WSSe monolayer (S side down) contacted by ZrC(100) by ML-r2SCAN+rVV10 with HSE06 band edges (remark: this method failed a lab check) -> φ$_{Bn}$ 0.2 eV